{"formula": "Zr2Cr3Mn", "sg": "C2/m, no. 12", "xc": "ML-r²SCAN", "elastic constant C33 [GPa]": 175}
{"formula": "MgZr2Cu2HgPd2O12", "sg": "P2/c", "xc": "ML-r2SCAN+U", "elastic constant C33 [GPa]": 260}
{"formula": "Y3Hf3Sc6Bi5P4", "sg": "P4/nmm", "xc": "ML-r²SCAN", "elastic constant C33 [GPa]": 152}
{"formula": "Sr5Hf2Zr2SnO14", "sg": "R3, no. 146", "xc": "ML-r²SCAN", "elastic constant C33 [GPa]": 188}